orthorhombic V₃AuN [Cmmm, #65], (131) slab by ML-DFT-r2SCAN => work function φ 4.07 eV
trigonal K₂Al₂Sb₂O₇ [P3m1, #156] by ML-DFT-r2SCAN => high-frequency relative permittivity 2.94